Estimates for ideal, clean interfaces

Ta2O5 (100) [C2/c] on LiO (0001) [P63/mmc] / ML-predicted r2SCAN+rVV10 / separation work: 0.78 J/m²
Fm-3m HoTe(100) on Pm-3m RuAl(111) / ML-predicted r2SCAN+rVV10 / separation work: 2.71 J/m²
Pa-3 PdAs2(100) on Pm-3m CsAu(100) / ML-predicted r2SCAN+rVV10 (remark: this method failed a lab check: work of separation) / separation work: 1.1 J/m²
P63/mmc Zr2InN(0001) on P4/mmm TiAlN2(001) [rock salt (100)] / ML-predicted r2SCAN+rVV10 / separation work: 3.24 J/m²
Sb (0001) [R-3m] on V (100) [Im-3m] / ML-predicted r2SCAN+rVV10 / separation work: 2.47 J/m²
Sr (10-11) [P63/mmc] on Ta2B (001) [I4/mcm] / ML-predicted r2SCAN+rVV10 / separation work: 2.11 J/m²
Pb (111) on a Sr-terminated SrZrO3 (010) (orthorhombic perovskite structure) substrate / ML-predicted r2SCAN+rVV10 (remark: this method failed a lab check: a work of adhesion's change between two substrates) / ideal work of separation (W_sep): 0.61 J/m²
ScSb (100) [Fm-3m] on Ti (10-11) [P63/mmc] / ML-predicted r2SCAN+rVV10 / separation work: 2.64 J/m²
P-1 Nb2Se9(010) on Pnma MoO3(100) / ML-predicted r2SCAN+rVV10 / separation work: 0.29 J/m²
Cmcm HfSi2(010) on C2/c LuNbO4(010) / ML-predicted r2SCAN+rVV10 (remark: this method failed a lab check: work of separation) / separation work: 1.98 J/m²
Y4C5 (010) [Pbam] on TaSe3 (001) [P21/m] / ML-predicted r2SCAN+rVV10 / separation work: 1.97 J/m²
HfTe2 (0001) [P-3m1] on Na (111) [Im-3m] / ML-predicted r2SCAN+rVV10 / separation work: 0.77 J/m²
Sb (0001) [R-3m] on MgS (100) [Fm-3m] / ML-predicted r2SCAN+rVV10 (remark: this method failed a lab check: work of separation) / separation work: 0.33 J/m²
R-3c Ni3C(10-14) on Fm-3m PbTe(100) / ML-predicted r2SCAN+rVV10 (remark: this method failed a lab check: work of separation) / separation work: 1.97 J/m²
Pm-3m CsHgF3(100) on I4/mmm CaO2(001) / ML-predicted r2SCAN+rVV10 / separation work: 0.97 J/m²
I4/mmm Pt2Si(101) on Fm-3m Rb2PtCl6(111) / ML-predicted r2SCAN+rVV10 (remark: this method failed a lab check: work of separation) / separation work: 0.65 J/m²
Ir (111) [Fm-3m] on MgAu (110) [Pm-3m] / ML-predicted r2SCAN+rVV10 / separation work: 3.27 J/m²
ErSb (100) [Fm-3m] on GaAs (100) [F-43m] / ML-predicted r2SCAN+rVV10 (remark: this method failed a lab check: work of separation) / separation work: 0.89 J/m²
Ta2GaC (0001) [P63/mmc] on RbDyO2 (0001) [R-3m] / ML-predicted r2SCAN+rVV10 (remark: this method failed a lab check: work of separation) / separation work: 0.46 J/m²
HfGe2 (010) [Cmcm] on Fe4N (111) [Pm-3m] / ML-predicted r2SCAN+rVV10 / separation work: 3.89 J/m²
I4/mcm Ir3Si(101) on Pmc21 AlGaN2(010) [wurtzite (10-10)] / ML-predicted r2SCAN+rVV10 (remark: this method failed a lab check: work of separation) / separation work: 2.72 J/m²
BeS (110) [F-43m] on MgMoO4 (010) [C2/m] / ML-predicted r2SCAN+rVV10 / separation work: 0.69 J/m²
Pm-3m ZrIr3(110) on P4/mmm CuAu(101) / ML-predicted r2SCAN+rVV10 / separation work: 3.46 J/m²
BaNbO3 (111) [Pm-3m] on Al (110) [Fm-3m] / ML-predicted r2SCAN+rVV10 / separation work: 2.46 J/m²